Formula, Space group, Theory, Direct-transition absorption coefficient α(589 nm) [per μm]
cubic Cs2TlScF6, No. 225, ML-r2SCAN shifted to the HSE06 gap + SOC, 0.0
orthorhombic Cs2SOF4, No. 63, ML-r2SCAN shifted to the HSE06 gap, 0.0
monoclinic Sn9H11N3O2, No. 9, ML-r2SCAN+rVV10 shifted to the HSE06 gap, 1.1
Rb3NaCe2S6, C2/m, ML-r2SCAN+rVV10 shifted to the HSE06 gap, 0.0
double perovskite Sr2MgUO6, -, ML-r2SCAN shifted to the HSE06 gap + SOC, 0.0
rhombohedral NaRaB9O15, No. 161, ML-r2SCAN shifted to the HSE06 gap, 0.0
monoclinic C6H4N2O7Pa, No. 5, ML-r2SCAN+rVV10 shifted to the HSE06 gap, 0.0
orthorhombic Na9ZnCl11, No. 62, ML-r2SCAN shifted to the HSE06 gap + SOC, 0.0
rhombohedral LaIn2BiO6, No. 146, ML-r2SCAN shifted to the HSE06 gap, 0.0
triclinic CaLaGdTe2O2, No. 1, ML-r2SCAN+rVV10 shifted to the HSE06 gap, 0.0
monoclinic Al2MoO6, No. 5, ML-r2SCAN shifted to the HSE06 gap, 0.0
RbSeO3F, Pnma, ML-r2SCAN shifted to the HSE06 gap, 0.0
orthorhombic BaTi(PO4)2, No. 60, ML-r2SCAN shifted to the HSE06 gap, 0.0
trigonal RbMgBr3, No. 162, ML-r2SCAN+rVV10 shifted to the HSE06 gap, 0.0
monoclinic MgFCl, No. 11, ML-r2SCAN+rVV10 shifted to the HSE06 gap, 0.0
hexagonal BaLuSi4N7, No. 186, ML-r2SCAN shifted to the HSE06 gap, 0.0